Surrogate-model predictions

[surrogate r²SCAN+rVV10] rhombohedral perovskite PrAlO₃(101̄4)/cubic Si(110): work of interfacial separation = 1.67 J/m²
[surrogate r²SCAN+rVV10] tetragonal Mo₂B(211)/orthorhombic Sb₂Se₃(101) (remark: this method failed a lab check: work of separation): work of interfacial separation = 2.44 J/m²
[surrogate r²SCAN+rVV10] cubic LuRh₂(110)/hexagonal Ta₂GaC(0001): work of interfacial separation = 5.02 J/m²
[surrogate r²SCAN+rVV10] tetragonal Mo₅Si₃(110)/CrSi2-type NbGe₂(101̄0): work of interfacial separation = 3.6 J/m²